All results below come from a machine-learned surrogate that estimates what the named method would give; none is a calculation or measurement. Some random noise has been added.

We report the surrogate r2SCAN best-site segregation energy (interface minus semiconductor interior) for an extra S atom between lattice sites at the boundary between Ge(001) and a film of Zn (remark: an idealized interface) as -2.58 eV.
Checked the surrogate HSE06 interstitial-to-cluster binding energy for an interstitial Li atom held at a monovacancy with one Sn substituted in its first shell in Si (Fd-3m) (remark: all defects neutral) and got 1.08 eV.
Next is one Zn atom in an interstitial position with the Na_i defect as its nearest neighbour in zinc-blende AlAs, where surrogate HSE06 puts the pair dissociation energy (energy needed to split the neutral pair into isolated neutral defects) at 1.3 eV.
In the case of an overlayer of Pt(111) on polar orthorhombic hafnia-type ZrO2(210) with 1.7e14 atoms/cm² of C at the buried interface (remark: not checked against measurements), the relaxed work of adhesion from surrogate r2SCAN is 0.95 J/m2.
The surrogate HSE06 number for the pair binding energy of Hf occupying one Si site paired with a single Hf interstitial at nearest-neighbour distance in Si (remark: all defects neutral) is 1.16 eV.
If surrogate r2SCAN+rVV10 is used for Al(111)/MgF2(110) (rutile structure) with 0.17 ML of H between film and substrate (remark: this method failed a lab check: a work of adhesion's change between two substrates), the resulting relaxed adhesion energy (work per area to split the interface, minimized over which surface keeps the impurity) is about 0.6 J/m2.
Based on surrogate HSE06, the defect-defect binding energy for an extra Pd atom between lattice sites and the B_Ge substitutional defect in adjacent positions in the SiGe (F-43m) lattice (remark: all defects neutral) is estimated at 0.9 eV.
When hexagonal La2O3 containing the B-on-La substitution and the Be_La substitutional defect as nearest neighbours is treated with surrogate HSE06, the neutral-pair binding energy (positive when the pair is more stable than its separate neutral parts) is 0.6 eV.
In surrogate HSE06, the neutral binding energy (referenced to the two isolated neutral defects, positive if pairing is favoured) associated with Si containing the Ta_i defect and the Be-on-Si substitution as nearest neighbours is about 2.45 eV.
For the Ti(0001)/NbO(110) (niobium monoxide structure) interface with 12.0 atoms of N per square nanometre (remark: not checked against measurements), we find the surrogate r2SCAN film-substrate work of separation (including relaxation, with the impurity remaining on the surface where it is more stable) to be 2.8 J/m².
